# Values estimated by a neural network for real and hypothetical materials (not calculations)

Calculations on PtSn₆ intermetallic [P4/mmm, no. 123] with ML-DFT-r2SCAN yield a plasma energy ħω_p of 5.9 eV.

With ML-r2SCAN with HSE06's shift, we obtain for a-HfZrSiOx (Hf:Zr:Si = 69:18:13) (remark: a learned potential made the glass; this method failed a lab check) an estimated band gap energy by the Tauc method of 5.4 eV.

With ML-DFT-HSE06, we obtain for the (01-12) surface plane of LuInS₂ (lutetium indium sulfide) [R-3m, no. 166] (from the bulk band edges) an ionization potential of 4.7 eV.

Calculations on Zr₄WTa₃B₄N₄ [Pmm2, no. 25] with ML-DFT-r2SCAN yield a shear modulus of 201 GPa.

With ML-HSEsol, we obtain for AgTlGe₂As₄ [Imm2, no. 44] an estimated band gap of 0.0 eV.

With ML-r2SCAN+rVV10, we obtain for C₈H₈Br₂N₂MgSTe [P-1, no. 2] an effective mass of holes of 5 m₀.

Calculations on RbAcTiSe₄ (rubidium actinium titanium selenide) [P-1, no. 2] with ML-r2SCAN and r2SCAN+rVV10 yield a static εr of 10.

With ML-r2SCAN+U, we obtain for Na₅Ca₂Mg₂V₄O₁₇ [P2₁/c, no. 14] a shear modulus of 38 GPa.

With ML-DFT-r2SCAN, we obtain for largely disordered Sc3Ni on amorphous ZrO2 (remark: a learned potential made the glass) an unrelaxed work of separation of 5.0 J m⁻².

With ML-r2SCAN+rVV10, we obtain for amorphous silicon zirconium oxynitride (Si₀.₉₆Zr₀.₀₄O₀.₀₈₂N₁.₂₇₉) (remark: a learned potential made the glass) an energy of formation ΔEf of -1.2 eV/atom.

With ML-r2SCAN+rVV10, we obtain for TlAl₃Sb₄ (thallium aluminum antimonide) [P-43m, no. 215] a shear modulus of 27 GPa.

With an ML model of a learned potential, we obtain for amorphous Si91La9 oxynitride with 7% N a density of 2.6 g/cm³.

With ML-DFT-r2SCAN, we obtain for a neutral Mg vacancy in Mg3MoPd12 [I41/acd] (Mg-rich) an E_form of 3.1 eV.

Calculations on the (001) surface plane of Cd₃Cu₂TeIrO₁₀ [C2, no. 5] with ML-RPBE yield a RPBE ΔE_ads(*H) of -1.0 eV.

Calculations on Va_Bi⁰ in Y₂Cu₅Bi intermetallic [P4/mmm, no. 123] (Bi-rich) with ML-DFT-r2SCAN yield an E_form of 2.0 eV.

Calculations on Sr₄AuTeS₂ [P2/m, no. 10] with ML-r2SCAN+rVV10 yield a plasma energy ħω_p of 2.0 eV.